Properties predicted by machine learning for materials that may not exist (not simulated directly).

Crystal & Symmetry & Case & Functional & Remark & Result \\
\hline
NbSn/a-SiO2 gate stack & - & - & ML-r2SCAN & a learned potential made the glass; this method failed a lab check & effective workfunction Φ_eff 4.45 eV \\
tetragonal NiAu & P4/mmm & Au/Ni site exchange, charge: 0 & ML-r2SCAN & - & defect formation energy E_form of a closely spaced antisite pair 0.11 eV \\
orthorhombic CoSnTa2O8 (110) surface & Immm & from the bulk band edges & ML-r2SCAN & - & E_vac − E_VBM 7.20 eV \\
Al3Sc(111) on Sc2Si2O7(110) (thortveitite structure) & - & - & ML-r2SCAN+rVV10 & this method failed a lab check & interface separation energy 0.84 J/m2 \\
NiSb/a-Al2O3 gate stack & - & - & ML-r2SCAN & a learned potential made the glass & unrelaxed W_sep 0.13 J/m2 \\
monoclinic LiCaCd3InO6 (111) surface & C2 & - & ML-r2SCAN+U & - & E_vac − E_VBM 5.16 eV \\
orthorhombic Sr2LaCoO5 & Ccce & - & ML-r2SCAN+U & - & formation energy per atom -2.78 eV per atom \\
rhombohedral Si4Se7 & R-3 & - & ML-r2SCAN+rVV10 & - & shear modulus 9.1 GPa \\
amorphous Zr85Hf11Ti4 oxide & - & - & ML-r2SCAN+rVV10 & a learned potential made the glass & E-modulus 141 GPa \\
tetragonal neodymium oxysulfide & I4/mmm & - & ML-r2SCAN & - & ε_∞ (r2SCAN) 5.11 \\
Sc2InSnRh2 & Pmn21 & - & ML-r2SCAN & - & predicted E_g 0.00 eV \\
Ag3Sn in contact with AlN(000-1) & - & - & ML-r2SCAN with HSE06 band edges & this method failed a lab check & Φ_Bn 3.72 eV \\